ML estimates (not simulated directly)

When the GaN/In$_x$Al$_{1-x}$N (x = 0.0625) heterojunction on a (0001) ZnO substrate is calculated with ML-HSE06 + spin-orbit coupling (remark: this method failed a lab check), the conduction-band edge of In$_{0.0625}$Al$_{0.9375}$N above that of GaN is 0.98 eV. We ran ML-HSE06 + spin-orbit coupling on the In$_{0.25}$Ga$_{0.75}$As$_{0.625}$Sb$_{0.375}$/In$_{0.0625}$Al$_{0.9375}$As$_{0.125}$Sb$_{0.875}$ heterojunction on a (001) GaSb substrate (remark: this method failed a lab check) and found that its conduction-band edge of In$_{0.0625}$Al$_{0.9375}$As$_{0.125}$Sb$_{0.875}$ above that of In$_{0.25}$Ga$_{0.75}$As$_{0.625}$Sb$_{0.375}$ is 1.06 eV. We ran ML-HSE06 + spin-orbit coupling on the In$_{0.75}$Al$_{0.25}$As$_{0.8125}$P$_{0.1875}$/GaAs$_{1-x}$Sb$_x$ (x = 0.9375) heterojunction on a (001) In$_{0.125}$Al$_{0.875}$Sb substrate (remark: this method failed a lab check) and found that its conduction-band edge of GaAs$_{0.0625}$Sb$_{0.9375}$ above that of In$_{0.75}$Al$_{0.25}$As$_{0.8125}$P$_{0.1875}$ is 0.34 eV. When ZnS0.3125Se0.6875/InAs0.4375P0.5625 on In0.9375Ga0.0625P(001) is calculated with ML-HSE06 + spin-orbit coupling (remark: this method failed a lab check), the conduction-band edge of InAs$_{0.4375}$P$_{0.5625}$ above that of ZnS$_{0.3125}$Se$_{0.6875}$ is -0.49 eV. When the Al$_{0.5625}$Ga$_{0.4375}$As$_{0.1875}$Sb$_{0.8125}$/In$_{0.25}$Al$_{0.75}$As$_{0.375}$Sb$_{0.625}$ heterojunction on a (001) Al$_{0.1875}$Ga$_{0.8125}$Sb substrate is calculated with ML-HSE06 + spin-orbit coupling (remark: this method failed a lab check), the conduction-band edge of In$_{0.25}$Al$_{0.75}$As$_{0.375}$Sb$_{0.625}$ above that of Al$_{0.5625}$Ga$_{0.4375}$As$_{0.1875}$Sb$_{0.8125}$ is 0.00 eV. When Al0.8125Ga0.1875Sb/InAs0.0625P0.9375 on GaSb(001) is calculated with ML-HSE06 + spin-orbit coupling (remark: this method failed a lab check), the conduction-band edge of InAs$_{0.0625}$P$_{0.9375}$ above that of Al$_{0.8125}$Ga$_{0.1875}$Sb is -0.98 eV. When the GaAs$_{1-x}$P$_x$ (x = 0.0625)/GaSb heterojunction on a (001) In$_{0.25}$Ga$_{0.75}$As substrate is calculated with ML-HSE06 + spin-orbit coupling (remark: this method failed a lab check), the conduction-band edge of GaSb above that of GaAs$_{0.9375}$P$_{0.0625}$ is 0.40 eV. We ran ML-HSE06 + spin-orbit coupling on the In$_{0.25}$Al$_{0.125}$Ga$_{0.625}$As$_{0.8125}$P$_{0.1875}$/GaAs$_{1-x}$Sb$_x$ (x = 0.5) heterojunction on a (001) GaAs substrate (remark: this method failed a lab check) and found that its conduction-band edge of GaAs$_{0.5}$Sb$_{0.5}$ above that of In$_{0.25}$Al$_{0.125}$Ga$_{0.625}$As$_{0.8125}$P$_{0.1875}$ is 0.20 eV. We ran ML-HSE06 + spin-orbit coupling on AlP/Zn0.4375Cd0.5625S on GaP(001) (remark: this method failed a lab check) and found that its conduction-band edge of Zn$_{0.4375}$Cd$_{0.5625}$S above that of AlP is -0.15 eV. When In0.875Al0.125P/Al0.8125Ga0.1875As on GaAs(110) is calculated with ML-HSE06 + spin-orbit coupling (remark: this method failed a lab check), the conduction-band edge of Al$_{0.8125}$Ga$_{0.1875}$As above that of In$_{0.875}$Al$_{0.125}$P is 0.20 eV. We ran ML-HSE06 + spin-orbit coupling on the In$_{0.0625}$Al$_{0.0625}$Ga$_{0.875}$Sb/Al$_x$Ga$_{1-x}$Sb (x = 0.375) heterojunction on a (110) In$_{0.3125}$Ga$_{0.6875}$As substrate (remark: this method failed a lab check) and found that its conduction-band edge of Al$_{0.375}$Ga$_{0.625}$Sb above that of In$_{0.0625}$Al$_{0.0625}$Ga$_{0.875}$Sb is 0.07 eV. When the In$_{0.625}$Al$_{0.3125}$Ga$_{0.0625}$As/In$_{0.1875}$Al$_{0.75}$Ga$_{0.0625}$As$_{0.5625}$P$_{0.4375}$ heterojunction on a (110) Ge substrate is calculated with ML-HSE06 + spin-orbit coupling (remark: this method failed a lab check), the conduction-band edge of In$_{0.1875}$Al$_{0.75}$Ga$_{0.0625}$As$_{0.5625}$P$_{0.4375}$ above that of In$_{0.625}$Al$_{0.3125}$Ga$_{0.0625}$As is 0.27 eV. When In0.125Ga0.875As0.125Sb0.875/In0.5Ga0.5As0.3125Sb0.6875 on GaAs(001) is calculated with ML-HSE06 + spin-orbit coupling (remark: this method failed a lab check), the conduction-band edge of In$_{0.5}$Ga$_{0.5}$As$_{0.3125}$Sb$_{0.6875}$ above that of In$_{0.125}$Ga$_{0.875}$As$_{0.125}$Sb$_{0.875}$ is -0.24 eV. When the In$_{0.875}$Al$_{0.125}$As$_{0.8125}$P$_{0.1875}$/Al$_x$Ga$_{1-x}$As (x = 0.3125) heterojunction on a (001) Al$_{0.0625}$Ga$_{0.9375}$As substrate is calculated with ML-HSE06 + spin-orbit coupling (remark: this method failed a lab check), the conduction-band edge of Al$_{0.3125}$Ga$_{0.6875}$As above that of In$_{0.875}$Al$_{0.125}$As$_{0.8125}$P$_{0.1875}$ is 0.59 eV. We ran ML-HSE06 + spin-orbit coupling on the AlAs$_{1-x}$Sb$_x$ (x = 0.4375)/InP heterojunction on a (001) In$_{0.375}$Al$_{0.625}$As substrate (remark: this method failed a lab check) and found that its conduction-band edge of InP above that of AlAs$_{0.5625}$Sb$_{0.4375}$ is -0.53 eV. We ran ML-HSE06 + spin-orbit coupling on the GaAs$_{1-x}$Sb$_x$ (x = 0.3125)/AlAs heterojunction on a (001) GaP substrate (remark: this method failed a lab check) and found that its conduction-band edge of AlAs above that of GaAs$_{0.6875}$Sb$_{0.3125}$ is -0.31 eV.